Estimates, from a fitted model

# ML-estimated energy gap [eV]; ML-estimated formation enthalpy [eV/atom]
Al4YLiSe8 (Fddd, no. 70) = 2.81 -1.31
Sr2ZnFe3SbO10 = 2.18 -2.14
Ce0.95Gd0.05O2 = 3.20 -3.81
MgAl2SSe3 = 3.65 -1.30
Al2Fe0.34Ni0.66O4 = 3.15 -2.88
Ga2V3Pr4K3O18 = 2.94 -2.89
Mn2SSe = 2.92 -0.91
Al0.8Ga0.2N = 5.32 -1.47
GaAs0.99N0.01 = 1.31 -0.40
Pnma TbVS3 = 0.78 -1.72
Zn0.58Cd2.42P2 = 0.81 -0.24
EuAl2Se4 (Fddd, no. 70) = 2.77 -1.52
YNaRb2I6 = 3.70 -1.66
Bi1.8Sb0.2Zr2O7 = 3.22 -2.58
HfRb2I2Cl4 = 3.40 -1.97
Ca0.11Sr0.89TiO3 = 3.24 -3.47
Sr3Bi0.91Nb0.15N0.97O0.05 = 0.82 -1.05
CuCsBiS3 = 0.85 -0.67
LaW0.9Mo0.1N3 = 1.30 -1.11
F-43m Te0.9ZnS0.1 = 2.20 -0.64
Rb2SnCl5.94Br0.06 = 4.37 -1.75
Ag3Cd3Cs6TeI13 = 2.54 -1.10
GeS0.33Se0.67 = 1.31 -0.31
C0.05Ti0.95O2 = 3.29 -3.20